Within ML-r2SCAN+U, YbCrF6 [R-3] (at 300 K) is found to have a lattice contribution to thermal conductivity in the isotopically pure limit of 4.3 W m⁻¹ K⁻¹.
non-crystalline Se0.67Ge0.18Sb0.15 was studied in an ML model of a learned potential, where its volumetric mass density equals 4.43 g/cc.
A (100)-oriented surface of Zr3MoN5 [P2/m, #10] was studied in ML-r2SCAN, where its specific surface energy equals 1.57 J/m².
amorphous Si66Ru34 oxynitride with 9% N was studied in an ML model of a learned potential, where its volumetric mass density equals 3.03 g/cc.